Estimates for ideal, clean interfaces

formula; method; remark; work of separation [J/m²]
ZrW2(110) [Fd-3m]/SrMg(110) [Pm-3m]; ML-estimated r²SCAN+rVV10; -; 2.36
Pd(100) [Fm-3m]/ZnSnAs2(110) [I-42d]; ML-estimated r²SCAN+rVV10; this method failed a lab check: work of separation; 2.97
W(100) [Pm-3n]/Ta2N(10-10) [P-31m]; ML-estimated r²SCAN+rVV10; -; 5.81
P212121 Ag2SiO3(001) on Fm-3m RbBr(100); ML-estimated r²SCAN+rVV10; -; 0.59